Formula, Symmetry, Method, Formation energy [eV per atom]
Hf4Te5, P63/mmc, ML-optB86b-vdW, -0.69
MnS6Br2, P-1, ML-r²SCAN+rVV10, -0.31
RbAgMoS4, I-4, ML-r²SCAN+rVV10, -0.72
Ba4SrZr5O15, R-3m, ML-r²SCAN, -3.61
La7HgMn8Te8O48, P-1, ML-r²SCAN+U, -2.13
Ta2Ga3Si, R-3m, ML-r²SCAN, -0.18
Ti9Sn4C6, P-3m1, ML-r²SCAN, -0.82
Cs3RbPb2Ge2, C2, ML-r²SCAN+rVV10, -0.32
SrTe3O9, P21/m, ML-HSE, -1.27
Ba2Au3AlSn4, P-4m2, ML-r²SCAN, -0.60
HfCo4Cu4Bi3, R3, ML-r²SCAN, 0.14
Ti5Rh3, I-4m2, ML-r²SCAN, -0.67